trigonal ZrK2As2S6 (No. 147) by ML-r2SCAN+rVV10 -> highest phonon frequency 413 cm-1
BaAs2O6 (P212121) by ML-r²SCAN -> vibrational free energy (50 K) 74.5 meV/atom
orthorhombic GeSeS (No. 46) by ML-r2SCAN+rVV10 and r2SCAN -> electron Frohlich coupling 0.69
tetragonal In2Zr6MgHf3 (No. 123) by ML-r²SCAN -> mean interband ε2 from 800 to 2500 nm 46.9
orthorhombic ScLi2O2Br (No. 59) by ML-r²SCAN -> density 3.41 g/cm³
orthorhombic Ca2SrSiH2 (No. 63) by ML-r²SCAN -> hole mass (along c) 0.79 m_e
MgZn12InAg3 (P3m1) by ML-r²SCAN -> plasmonic quality −ε1/ε2 at 633 nm 1.12
trigonal ScCsP2S6 (No. 149) by ML-r²SCAN -> elastic constant (C11) 44 GPa
YZnSi4NiRh4 (P21/c) by ML-r²SCAN -> interband ε2 (2 eV) 17.3
SrSiBi2O6 (Pnma) by ML-r²SCAN -> vibrational free energy (50 K) 63.6 meV/atom
monoclinic LiAgF4 (No. 15) by ML-r2SCAN shifted to the HSE06 gap -> birefringence at 589 nm 0.29
orthorhombic Ag3NiY2 (No. 25) by ML-r²SCAN -> reflectance (633 nm) 63.6 %
monoclinic CoAlLa3S7 (No. 4) by ML-r2SCAN and PBEsol+U -> largest shear d 39 pC/N
BaSn4Ga6 (P-6m2) by ML-r²SCAN -> permittivity at 633 nm (ε1) -26.2
monoclinic ZnCaSi2O6 (No. 15) by ML-r²SCAN -> refractive index 1.75
(110)-oriented orthorhombic ZnMgSe2 surface (No. 26) by ML-r2SCAN+rVV10 -> estimated gap at face 2.49 eV